Estimates, from a fitted model

# ML-estimated Debye temperature Θ_D [kelvin]; ML-estimated volume per atom [Å^3]; ML-estimated hardness H [GPa]; ML-estimated thermal conductivity [W m⁻¹ K⁻¹]; ML-estimated energy of formation [eV per atom]
Pb0.8Sn0.39Se0.61Te0.2 | 163 30 0.84 0.53 -0.36
Ta0.84Zr0.16 | 243 19.0 2.58 23.6 -0.02
ZnTiNi2Bi2 | 259 18.7 3.89 3.08 -0.29
YCoPO | 426 14.6 7.5 9.5 -2.12
Cu0.9Ag0.1Se | 213 19.7 1.26 6.7 -0.19
Tl0.85In0.15 | 78.8 28 0.231 38.4 -0.01
Pb0.2Sn0.8Se0.1Te0.9 (Fm-3m) | 192 32 0.56 1.38 -0.32
cubic CrTaNb (Im-3m) | 331 16.2 5.9 33.0 -0.04
CaSiPd | 281 20 4.78 22.4 -0.79
Na2Ho4Zn3Ni2O12 | 410 11.8 7.4 2.16 -2.60
cubic Ge4Ir4Tb3 (I-43m) | 258 18.3 7.1 4.47 -0.88
YGe2Si2 | 361 19.5 4.70 24.0 -0.38
V3CrF6 | 403 12.2 5.8 2.76 -2.71
Fe2.92Ge1.02Te1.9S0.1 | 214 18.6 3.46 4.79 -0.17
Co6Ni6C | 425 10.6 3.96 30.6 0.00
GaRhAl | 400 14.5 6.2 26.3 -0.73